cubic Ba4MnPa3O12 (211) surface (Im-3m, #229) by ML-r2SCAN meta-GGA → workfunction 2.25 eV
tetragonal Sc5Ge2As (001) surface (I4/mcm, #140) by ML-r2SCAN meta-GGA → workfunction 3.91 eV